Surrogate-model predictions

Q: What does ML-r²SCAN+rVV10 give for La10Si8O3 (10-10) with a MgAu (110) overlayer?
A: The interface separation energy is 1.7 J m⁻².

Task: estimate the ML-r²SCAN+rVV10 result for P42/mnm IrO2(101) on Fd-3m TiW(100) [bcc (100)].
Answer: interface separation energy 5.3 J m⁻²

Task: estimate the ML-r²SCAN+rVV10 result for R-3m Bi2Se3(0001) on Fm-3m SnF3(111).
Answer: interface separation energy 0.2 J m⁻²

Q: What does ML-r²SCAN+rVV10 give for PrCd (110) with a NiB (010) overlayer?
A: The interface separation energy is 2.6 J m⁻².

Task: estimate the ML-r²SCAN+rVV10 result for I-42d MgSiAs2(110) on Fd-3m Ge(100).
Answer: interface separation energy 1 J m⁻²

Q: What does ML-r²SCAN+rVV10 give for Ti2Se (100) with a Ta2Si (101) overlayer?
A: The interface separation energy is 3.3 J m⁻².

Q: What does ML-r²SCAN+rVV10 give for V (111) with a Ni3P (110) overlayer?
A: The interface separation energy is 4.4 J m⁻².

Task: estimate the ML-r²SCAN+rVV10 result for PtSi (100) with an Au (110) overlayer.
Answer: interface separation energy 2.6 J m⁻²

Q: What does ML-r²SCAN+rVV10 give for cubic C (110) with an AlB2 (0001) overlayer (remark: this method failed a lab check: work of separation)?
A: The interface separation energy is 4.5 J m⁻².

Task: estimate the ML-r²SCAN+rVV10 result for LaOCl (001) with a V (100) overlayer (remark: this method failed a lab check: work of separation).
Answer: interface separation energy 0.6 J m⁻²

Task: estimate the ML-r²SCAN+rVV10 result for LiZn (100) with a body-centered cubic W (110) overlayer.
Answer: interface separation energy 2.9 J m⁻²

Task: estimate the ML-r²SCAN+rVV10 result for P-3m1 MgO2H2(0001) on P2/c GdTaO4(001).
Answer: interface separation energy 0.6 J m⁻²

Q: What does ML-r²SCAN+rVV10 give for AgGaS2 (101) with a Ti4O5 (101) overlayer (remark: this method failed a lab check: work of separation)?
A: The interface separation energy is 2.3 J m⁻².

Q: What does ML-r²SCAN+rVV10 give for Pm-3m SrHg(111) on Pm-3m ThTe(111)?
A: The interface separation energy is 2.2 J m⁻².

Q: What does ML-r²SCAN+rVV10 give for InF3 (0001) with a PdCu3 (110) overlayer (remark: this method failed a lab check: work of separation)?
A: The interface separation energy is 0.9 J m⁻².

Q: What does ML-r²SCAN+rVV10 give for F-43m CdTe(110) on Pm-3m TlBr(110)?
A: The interface separation energy is 0.3 J m⁻².

Q: What does ML-r²SCAN+rVV10 give for KErS2 (0001) with a NiTe2 (0001) overlayer (remark: this method failed a lab check: work of separation)?
A: The interface separation energy is 0.3 J m⁻².

Q: What does ML-r²SCAN+rVV10 give for TbPO4 (100) with a Ru (0001) overlayer (remark: this method failed a lab check: work of separation)?
A: The interface separation energy is 1 J m⁻².

Task: estimate the ML-r²SCAN+rVV10 result for HfSe2 (0001) with a Cu2CdSiS4 (010) overlayer.
Answer: interface separation energy 0.3 J m⁻²

Task: estimate the ML-r²SCAN+rVV10 result for TaC (100) with a Mo3Al2C (100) overlayer.
Answer: interface separation energy 3.5 J m⁻²

Q: What does ML-r²SCAN+rVV10 give for KN3 (112) with a MgF2 (100) overlayer?
A: The interface separation energy is 0.5 J m⁻².

Task: estimate the ML-r²SCAN+rVV10 result for Mg2NF (001) with an Ag (100) overlayer (remark: this method failed a lab check: work of separation).
Answer: interface separation energy 1.2 J m⁻²

Q: What does ML-r²SCAN+rVV10 give for Ti (0001) with a Bi (0001) overlayer?
A: The interface separation energy is 1.8 J m⁻².

Q: What does ML-r²SCAN+rVV10 give for ZrSe2 (0001) with an YAg (111) overlayer (remark: this method failed a lab check: work of separation)?
A: The interface separation energy is 1.7 J m⁻².

Q: What does ML-r²SCAN+rVV10 give for SnWO4 (010) with a β-Co (111) overlayer (remark: this method failed a lab check: work of separation)?
A: The interface separation energy is 1 J m⁻².

Task: estimate the ML-r²SCAN+rVV10 result for NiSi (001) with a ZrRu (100) overlayer.
Answer: interface separation energy 4.3 J m⁻²

Task: estimate the ML-r²SCAN+rVV10 result for Cr (110) bonded to B-ended MoB2 (0001) (remark: this method has passed no lab check, and failed one on pairs that react).
Answer: work of interfacial separation per unit area 4.8 J m⁻²

Q: What does ML-r²SCAN+rVV10 give for ScAl3 (100) with a Pb (111) overlayer?
A: The interface separation energy is 1.5 J m⁻².

Task: estimate the ML-r²SCAN+rVV10 result for SrTe (100) with a TeO3 (10-11) overlayer.
Answer: interface separation energy 1.6 J m⁻²

Q: What does ML-r²SCAN+rVV10 give for SrTl (111) with a TiGe2 (010) overlayer?
A: The interface separation energy is 1.5 J m⁻².

Task: estimate the ML-r²SCAN+rVV10 result for Pm-3m ScPd3(100) on R-3m Sr2NBr(10-11) (remark: this method failed a lab check: work of separation).
Answer: interface separation energy 0.9 J m⁻²

Q: What does ML-r²SCAN+rVV10 give for KI (110) with an Al2TiO5 (010) overlayer?
A: The interface separation energy is 0.3 J m⁻².